# Output of a DFT surrogate for materials that may not exist

We ran an ML model of a dielectric-dependent hybrid with spin–orbit coupling on a β-Al₀.₅In₀.₂₅Ga₁.₂₅O₃/β-Al₀.₅In₀.₅GaO₃ heterostructure on β-Al₁.₂₅In₀.₂₅Ga₀.₅O₃(010) (remark: this method failed a lab check) and found that its conduction band offset ΔE_c (positive if lower in the first layer) is -0.35 eV.

We ran an ML model of a dielectric-dependent hybrid with spin–orbit coupling on a Ca₀.₅Pb₀.₅HfO₃/La₀.₅Bi₀.₅Al₀.₂₅Sc₀.₇₅O₃ heterostructure on KTaO₃(001) (remark: this method failed a lab check) and found that its conduction band offset ΔE_c (positive if lower in the first layer) is -0.75 eV.

We ran an ML model of a dielectric-dependent hybrid with spin–orbit coupling on β-Bi0.5Sc0.25Ga1.25O3/β-Al1.5In0.5O3 on β-Ga2O3(001) (remark: this method failed a lab check) and found that its conduction band offset ΔE_c (positive if lower in the first layer) is 0.69 eV.

We ran an ML model of a dielectric-dependent hybrid with spin–orbit coupling on a KTaO₃/Ba₀.₅Ca₀.₅Sn₀.₇₅Ti₀.₂₅O₃ heterostructure on Ba₀.₅Ca₀.₅Sn₀.₇₅Ti₀.₂₅O₃(001) (remark: this method failed a lab check) and found that its conduction band offset ΔE_c (positive if lower in the first layer) is 0.90 eV.

When a PbZr₀.₂₅Ti₀.₇₅O₃/KNbO₃ heterostructure on KTaO₃(001) is calculated with an ML model of a dielectric-dependent hybrid with spin–orbit coupling (remark: this method failed a lab check), the conduction band offset ΔE_c (positive if lower in the first layer) is -0.42 eV.

We ran an ML model of a dielectric-dependent hybrid with spin–orbit coupling on a SrGeO₃/PbSn₀.₂₅Ti₀.₇₅O₃ heterostructure on BaSnO₃(001) (remark: this method failed a lab check) and found that its conduction band offset ΔE_c (positive if lower in the first layer) is 1.19 eV.

We ran an ML model of a dielectric-dependent hybrid with spin–orbit coupling on a KTa₀.₅Nb₀.₅O₃/BiAlO₃ heterostructure on NaTaO₃(001) (remark: this method failed a lab check) and found that its conduction band offset ΔE_c (positive if lower in the first layer) is 0.08 eV.

We ran an ML model of a dielectric-dependent hybrid with spin–orbit coupling on a β-Al₁.₅In₀.₂₅Ga₀.₂₅O₃/β-Al₀.₅In₀.₅GaO₃ heterostructure on β-Al₁.₅In₀.₅O₃(2̄01) (remark: this method failed a lab check) and found that its conduction band offset ΔE_c (positive if lower in the first layer) is -0.84 eV.